These calculated values have been blurred a little, so none is exact

When C on O's site next to Y on Hf's site in monoclinic HfO2 is calculated with approximate HSE06 (remark: C_O–Y_Hf(+5) has rearranged away from the named sites; C_O–Y_Hf(+5) may not be converged; the host may rearrange around C_O(+6); C_O(+6) may not be converged; the host may rearrange around Y_Hf(+1)), the binding energy for E_F pinned at the host's own trapped hole's level is 0.99 eV.

When Li occupying one Ga site immediately neighbouring an interstitial H atom in wurtzite GaN is calculated with approximate HSE06, the energy gain upon Li_Ga(0) + H_i(+1) → Li_Ga–H_i(+1) is 2 eV.

We ran approximate HSE06 on a complex of substitutional Mg on the Si site and F at a site normally held by C at nearest-neighbour separation in 4H-SiC and found that its transition level above valence band (+1/-1) is 1.41 eV.

When a vacancy on the zirconium site in m-ZrO2 is calculated with approximate HSE06 (remark: the host may rearrange around v_Zr(0); the host may rearrange around v_Zr(-1); v_Zr can rearrange into a lower defect), the 0/-1 thermodynamic level (from VBM) is 1.55 eV.

When F on O's site next to Hf on Al's site in α-Al2O3 is calculated with approximate HSE06, the binding energy (positive if they attract) (F_O(-1) + Hf_Al(-1) → F_O–Hf_Al(-2)) is 2.52 eV.